crystal	symmetry	system	theory	result
rhombohedral InB3	#166	(0001) slab	an ML model of the study of adsorption in HSE06 (starting from r2SCAN's structures)	adsorption energy of O by HSE06 0.89 eV
rhombohedral AlSiSe	#166	(0001) slab	ML-RPBE	adsorption energy of H by RPBE 1.84 eV
hexagonal Zr2InN	#194	(10-10) slab	ML-RPBE	adsorption energy of H by RPBE -0.55 eV
tetragonal CaLa4Sn15	#123	(101) slab	an ML model of the study of adsorption in HSE06 (starting from r2SCAN+rVV10's structures)	adsorption energy of O by HSE06 -0.19 eV
rhombohedral Sc4Rh2Cu	#166	(01-18) slab	ML-RPBE	adsorption energy of OH by RPBE -2.04 eV
In5Pd3	Cmmm	(101) surface	an ML model of the study of adsorption in HSE06 (starting from r2SCAN's structures)	adsorption energy of CO by HSE06 -0.61 eV
Rh3Ag	P63/mmc	(10-10) surface	ML-RPBE	adsorption energy of HCOO by RPBE -0.69 eV
orthorhombic Ti2Rh3Sb	#65	(041) slab	ML-RPBE	adsorption energy of H by RPBE -0.45 eV
orthorhombic Fe6PtAl	#63	(010) slab	ML-RPBE	adsorption energy of H by RPBE -0.37 eV
tetragonal CoN2Ga2	#139	(103) slab	ML-r2SCAN	adsorption energy of H2O by r2SCAN -0.81 eV
trigonal TaCo16PdO17	#156	(01-11) slab	an ML model of the study of adsorption in HSE06+D4 (starting from r2SCAN+rVV10's structures)	adsorption energy of CO by HSE06+D4 -1.82 eV
orthorhombic Al3CuIr4	#65	(010) slab	ML-RPBE	adsorption energy of OH by RPBE -0.15 eV
tetragonal PrHgSn2	#123	(110) slab	ML-RPBE	adsorption energy of O by RPBE -0.30 eV
orthorhombic ordered Sb2Se1.5S1.5	#26	(010) slab	an ML model of the study of adsorption in HSE06 (starting from r2SCAN+rVV10's structures)	adsorption energy of CO by HSE06 -0.03 eV
monoclinic CuSbS	#12	(100) slab	an ML model of the study of adsorption in HSE06+D4 (starting from r2SCAN's structures)	adsorption energy of H by HSE06+D4 0.43 eV
orthorhombic MgY2Se4	#62	(100) slab	ML-RPBE	adsorption energy of OH by RPBE 0.44 eV
monoclinic Pd8InAs2	#12	(51-1) slab	an ML model of the study of adsorption in HSE06+D4 (starting from r2SCAN's structures)	adsorption energy of O by HSE06+D4 1.46 eV
tetragonal Cu4HfO4	#88	(101) slab	ML-r2SCAN	adsorption energy of COOH by r2SCAN -1.02 eV
trigonal GaIr2O6	#150	(10-10) slab	ML-RPBE	adsorption energy of O by RPBE 2.07 eV
orthorhombic PuB4	#62	(010) slab	an ML model of the study of adsorption in HSE06 (starting from r2SCAN's structures)	adsorption energy of S by HSE06 -2.84 eV
cubic Sr3Nb4O12	#229	(100) slab	ML-RPBE	adsorption energy of CO by RPBE -0.99 eV
orthorhombic HfMgGe2	#71	(105) slab	ML-r2SCAN	adsorption energy of O by r2SCAN -1.73 eV
orthorhombic SrRuGa4	#51	(001) slab	an ML model of the study of adsorption in HSE06+D4 (starting from r2SCAN+rVV10's structures)	adsorption energy of O by HSE06+D4 -1.02 eV
cubic ZrFe5	#216	(110) slab	ML-RPBE	adsorption energy of H by RPBE -0.70 eV
rhombohedral ZnCdHf2O6	#148	(0001) slab	an ML model of the study of adsorption in HSE06+D4 (starting from r2SCAN's structures)	adsorption energy of F by HSE06+D4 2.44 eV
orthorhombic Tm3Cu4Ga4	#71	(121) slab	ML-RPBE	adsorption energy of H by RPBE -0.44 eV
rhombohedral Pb4AsSeS4	#160	(11-20) slab	an ML model of the study of adsorption in HSE06 (starting from r2SCAN+rVV10's structures)	adsorption energy of O by HSE06 1.42 eV
tetragonal YCoNi	#115	(112) slab	ML-RPBE	adsorption energy of OH by RPBE -1.71 eV
orthorhombic HfNb2Rh	#63	(010) slab	ML-RPBE	adsorption energy of OH by RPBE -1.63 eV
hexagonal BaMg6Au4	#187	(10-11) slab	ML-RPBE	adsorption energy of O by RPBE -1.59 eV
orthorhombic MgGa2O4	#74	(301) slab	an ML model of the study of adsorption in HSE06+D4 (starting from r2SCAN's structures)	adsorption energy of F by HSE06+D4 0.59 eV
rhombohedral Sc3Pd4Zn	#166	(01-15) slab	ML-r2SCAN	adsorption energy of CO by r2SCAN -1.59 eV